Estimates from a network trained on simulations for materials that may not exist (not calculations)

Calculations on one carbon and one yttrium atom with their lattice sites swapped in C2CrY (#194) (charge: 0) with ML-DFT-r2SCAN yield an energy to exchange two nearby atoms of 8.54 eV.